glassy GeTeSe (atomic ratio Ge:Te:Se = 40:16:44)
functional: ML-r²SCAN+rVV10
remark: a learned potential made the glass
E: 22.5 GPa

glassy SiTeSe (atomic ratio Si:Te:Se = 31:18:51)
functional: ML-r²SCAN+rVV10
remark: a learned potential made the glass
E: 13.0 GPa

melt-quenched amorphous WLa (atomic ratio W:La = 61:39)
functional: ML-r2SCAN
remark: a learned potential made the glass; the modulus is about 15% above a fully relaxed glass's
E: 59 GPa

glassy Te21.7W4.4Zn4.1Ga3.7O66.2
functional: ML-r²SCAN+rVV10
remark: a learned potential made the glass
E: 48.7 GPa

amorphous In69Ga21Na10 oxide
functional: ML-r²SCAN+rVV10
remark: a learned potential made the glass
E: 102 GPa

non-crystalline silicon-boron-carbon (31 at.% Si, 58 at.% B and 11 at.% C, 2.195 g/cc)
functional: ML-r²SCAN+rVV10
remark: a learned potential made the glass
E: 169 GPa

glassy Hf28.6Zr3La2O66.3
functional: ML-r²SCAN+rVV10
remark: a learned potential made the glass
E: 144 GPa

amorphous Al48Sr34Ta18 oxide
functional: ML-r²SCAN+rVV10
remark: a learned potential made the glass
E: 83 GPa